Estimates for ideal, clean interfaces

With ML-r2SCAN+rVV10, we obtain for NbSe₂(0001)/Hf₂S(101̄0) a work of separation of 1.37 J/m². Calculations on CoSi(100)/CdGeAs₂(101) with ML-r2SCAN+rVV10 (remark: this method failed a lab check: work of separation) yield a work of separation of 1.44 J/m².